Values estimated by a neural network for materials that may not exist

We ran ML-r2SCAN with HSE06 band edges on Al replacing Hf in K2HfSi2O7 (P-1) (Δμ at the growth limit of lowest defect ΔH_f) (remark: further charges may be stable) and found that its formation energy ΔE_f with the Fermi level at the center of the bandgap is 0.7 eV.
When Mg replacing Ca in gittinsite (CaZrSi2O7) (Δμ at the growth limit of lowest defect ΔH_f) is calculated with ML-r2SCAN with HSE06 band edges (remark: further charges may be stable), the formation energy ΔE_f with the Fermi level at the center of the bandgap is 0.4 eV.